Estimates, from a fitted model

ML-estimated volume per atom [Å³]
H<sub>4</sub>Fe<sub>2</sub>SeTaO<sub>2</sub> = 10.93
BH2Br2N = 17.47
La<sub>5</sub>Rh<sub>2</sub>Ge<sub>4</sub> = 25.1
Sr3Ta6Sn4O26 = 13.34
Ba<sub>3</sub>Sr<sub>9</sub>Si<sub>2</sub>Ir<sub>3</sub>O<sub>22</sub> = 14.56
Pr2CoH6Cl4O5 = 13.56
Cd<sub>3</sub>As<sub>11</sub>H<sub>9</sub>N<sub>3</sub> = 17.84
K<sub>3</sub>P<sub>5</sub>Te<sub>4</sub>H<sub>8</sub>O<sub>24</sub> = 12.67